Values estimated by a neural network for materials that may not exist (not simulated directly):

[ML-r2SCAN+rVV10 and r2SCAN] TeSeCl4 (R3m): maximum g33 over all directions = 200 mV m/N
[ML-r2SCAN+SOC] Bi2HgCs2Ba2 (R-3m): valence-band spin-splitting coefficient α = 0.0000 eV Å
[ML-DFT-r2SCAN] Zn2IrYb (Cmcm): Poisson coefficient = 0.348
[ML-DFT-r2SCAN] Ga3CuCa (I4mm): mean imaginary part of the interband dielectric function from 800 to 2500 nm = 21.7
[ML-DFT-r2SCAN] Co8Ca (I4/mmm): lowest bare plasma energy over all polarisations = 4.22 eV
[ML-DFT-r2SCAN] BaC8 (Fddd): interband ε2 at 5 eV = 2.28
[ML-DFT-r2SCAN] Pd2AuAg3 (I4132): F_vib(600 K) = -218 meV/atom
[ML-DFT-r2SCAN] Bi2HgCu2Mg2O8 (C2/m): isochoric specific heat capacity (298 K) = 0.330 J/(g K)